# Learned estimates of DFT results

orthorhombic ScBiS3 (Pnma, #62), Zr dopant on a Sc site by ML-r²SCAN+rVV10 with HSE06 band edges (remark: further charges may be stable) -> (0/1+) donor level above the valence band 2.0 eV
orthorhombic S2O4(P2O7) (Pnma, #62), H interstitial by ML-hybrid DFT (HSE06) (remark: further charges may be stable) -> (0/1+) donor level above the valence band 3.6 eV
triclinic Li5Y4InReN9 (P-1, #2), N-on-In antisite defect by ML-hybrid DFT (HSE06) (remark: further charges may be stable) -> (0/1+) donor level above the valence band 1.2 eV
monoclinic Fe2V4O13 (P2_1/c, #14), Pd dopant on a vanadium site by ML-r²SCAN with HSE06 band edges (remark: further charges may be stable) -> (0/1+) donor level above the valence band 1.5 eV
triclinic MnP4 (P-1, #2), Pd dopant on a P site by ML-r²SCAN with HSE06 band edges (remark: further charges may be stable) -> (0/1+) donor level above the valence band 0.5 eV
monoclinic GeSe2 (P2_1/c, #14), interstitial Se by ML-hybrid DFT (HSE06) (remark: further charges may be stable) -> (0/1+) donor level above the valence band 0.4 eV
Sr2MgAs2 (Cmc21), Al on Mg's site by ML-hybrid DFT (HSE06) (remark: further charges may be stable) -> (0/1+) donor level above the valence band 1.8 eV
tetragonal AlPO4 (P-42c, #112), O vacancy defect by ML-hybrid DFT (HSE06) (remark: further charges may be stable) -> (0/1+) donor level above the valence band 1.9 eV